Estimated by a model fitted to DFT

estimated hybrid DFT (HSE06) run on hafnon (hafnium orthosilicate), (C_i–Sr_Si) defect complex (remark: shallow levels aren't counted) finished: (0/−) CTL above the VBM = 4 eV
ML-estimated hybrid DFT (HSE06) run on sinoite (disilicon dinitride oxide), (Na_i–Te_N) defect complex (remark: shallow levels aren't counted) finished: (2+/0) CTL above the VBM = 3.83 eV
ML-hybrid DFT (HSE06) run on cubic boron nitride, (H_i–Ti_B) defect complex (remark: shallow levels aren't counted) finished: (0/−) CTL above the VBM = 4.82 eV
surrogate hybrid DFT (HSE06) run on β-gallia, (N_O–As_Ga) defect complex (remark: shallow levels aren't counted) finished: (2+/+) CTL above the VBM = 0.9 eV
surrogate hybrid DFT (HSE06) run on HfO2 in Pca21, F on O's site next to interstitial Na (remark: shallow levels aren't counted) finished: (0/2−) CTL above the VBM = 5.49 eV
ML-hybrid DFT (HSE06) run on zinc blende SiGe, (Se_Si–O_Ge) defect complex, chemically ordered alloy (remark: shallow levels aren't counted) finished: (2+/+) CTL above the VBM = 0.31 eV
ML-predicted hybrid DFT (HSE06) run on alpha-aluminium oxide, (O_i–P_Al) defect complex (remark: shallow levels aren't counted) finished: (3+/2+) CTL above the VBM = 0.37 eV
surrogate hybrid DFT (HSE06) run on monoclinic zirconium oxide, (Li_i–Na_Zr) defect complex (remark: shallow levels aren't counted) finished: (2+/0) CTL above the VBM = 0.49 eV
ML-predicted hybrid DFT (HSE06) run on wurtzite gallium(III) nitride, (N_i–Li_i) defect complex (remark: shallow levels aren't counted) finished: (2+/+) CTL above the VBM = 1.11 eV
ML-estimated hybrid DFT (HSE06) run on alpha-quartz silicon dioxide in P3_221, trigonal, (Li_i–Cu_i) defect complex (remark: shallow levels aren't counted) finished: (0/2−) CTL above the VBM = 7.76 eV
ML-predicted hybrid DFT (HSE06) run on 4H-silicon carbide, (S_C–Ru_Si) defect complex (remark: shallow levels aren't counted) finished: (+/0) CTL above the VBM = 2.46 eV
estimated hybrid DFT (HSE06) run on wurtzite aluminum nitride, (Zr_Al–Sn_Al) defect complex (remark: shallow levels aren't counted) finished: (0/−) CTL above the VBM = 4.63 eV